Machine-learning estimates, not calculations

Formula & Method & Remark & Work of separation per unit area [J/m²] \\
\hline
orthorhombic Y$_{4}$C$_{5}$(010) on top of trigonal SrMg$_{2}$As$_{2}$(0001) & ML-r2SCAN+rVV10 & this method failed a lab check: work of separation & 1.7 \\
cubic Ir(111) on top of cubic NdPt$_{2}$(110) & ML-r2SCAN+rVV10 & - & 3.8 \\